Approximate values: calculated results with some random noise added.

For migration of the Ni_Zn–V_Zn pair in SeZn (2- charge state, unpaired electrons: 2), the maximum saddle-point energy of jumps in which the solute moves expected from approximate r2SCAN is about 1.1 eV.
The approximate HSE06 result for the maximum saddle-point energy of jumps in which the solute moves of migration of the Cd_Mg–V_Mg pair in MgO (2- charge state) is 1.25 eV.
The table lists the approximate HSE06 maximum saddle-point energy of jumps in which the solute moves for Sc migration by the vacancy mechanism in ZrO2 (P21/c, monoclinic, on Zr's site, paired with a vacancy of Zr, charge -5) (remark: The guest and the vacancy have formal charges of one sign, so they may repel, and be kept together only by the definition) as 2.02 eV.
The approximate HSE06 number for the maximum saddle-point energy of jumps in which the solute moves of F migration by the vacancy mechanism in BeO (P63mc, wurtzite, on O's site, paired with a vacancy of O, charge +1) (remark: At the highest saddle the closed shell isn't the lowest electronic state) is 4.2 eV.
The approximate r2SCAN functional places the maximum saddle-point energy of jumps in which the solute moves for Ru migration by the vacancy mechanism in Al (Fm-3m, fcc, on Al's site, paired with a vacancy of Al) at about 2.0 eV.
In the approximate HSE06 description of Ga migration by the vacancy mechanism in GeO2 (P42/mnm, rutile, on Ge's site, paired with a vacancy of Ge, charge -5) (remark: The guest and the vacancy have formal charges of one sign, so they may repel, and be kept together only by the definition), the maximum saddle-point energy of jumps in which the solute moves is about 1.9 eV.
